hexagonal W₃IrC₂ (space group #187), (0001)-oriented surface
functional: ML-DFT (r2SCAN)
surface formation energy: 3.25 J m⁻²

monoclinic CsCrUO₆ (space group #14)
functional: ML-r²SCAN+U
hole effective mass mp*: 29.5 m_0

monoclinic Rb₃RhBr₆ (space group #14)
functional: ML-hybrid DFT (HSE06)
predicted E_gap: 2.95 eV

bilayer Cr₃Se₄
functional: ML-r²SCAN+rVV10
remark: this method failed a lab check
reversible work of separation per unit interface area: 0.368 J m⁻²